Surrogate-model predictions

formula	symmetry	system	method	result
zinc-blende SiGe	-	N at a site normally held by Ge immediately neighbouring the Ge vacancy, an ordered alloy	ML-HSE06	neutral-state association energy 0.99 eV
α-quartz SiO2	P3221	nearest-neighbor pair of Y in place of one Si atom and N at an O site	surrogate HSE06	reaction energy gain for N_O(0) + Y_Si(0) → N_O–Y_Si(0) 1.69 eV